# Values estimated by a neural network for real and hypothetical materials (not simulated directly)

ML-r2SCAN predicts that Cs8Mg3Cd3F20 (space group P1) (remark: without LO-TO splitting) has a highest Γ-point phonon frequency of 506 cm^-1.

ML-HSE06 gives Ca3Fe3SbGe2O14 (space group P321) a high-frequency dielectric constant ε∞ of 3.51.

ML-r2SCAN+rVV10 predicts that Fr7RbCe4Cl16F8 (space group Pm) has a ΔHf of -2.82 eV per atom.

ML-r2SCAN gives Si(001) contacted by TiB2 an interface energy of 2.34 J m-2.

ML-r2SCAN, quasi-harmonic to first order gives La3InGa2 (space group P4/mmm) a r2SCAN-calculated average linear thermal expansivity at T = 300 K of 14.0 ppm/°C.

ML-r2SCAN gives CoIrNi2 (space group R3m) a plasma frequency ωp of 6.08 eV.

ML-HSE06 gives MnV5Cr3Te6Se8 (space group I41/amd) a predicted energy band gap of 0.00 eV.

ML-r2SCAN gives Sc8Si (space group P6mm) a ΔHf of -0.16 eV per atom.

ML-r2SCAN+D3 predicts that amorphous Ge24Ga8S68 (remark: a learned potential made the glass) has a predicted band gap Eg excluding band-tail states of 2.21 eV.

ML-r2SCAN+rVV10 with HSE06 band edges predicts that the scheelite-type ZrGeO4(001)/antiperovskite Sr3BiN(110) interface has an Ev(film) - Ev(substrate) of -5.17 eV.

ML-r2SCAN+rVV10 predicts that Ir(111) on Ta-ended Ta2N(10−11) (ε-Fe2N structure) (remark: this method failed a lab check) has an ideal work of separation (W_sep) of 5.80 J m-2.

ML-r2SCAN with HSE06 band edges predicts that Hf4CuSi4 on diamond(001) (remark: this method failed a lab check) has an Ec − EF at the interface of 3.92 eV.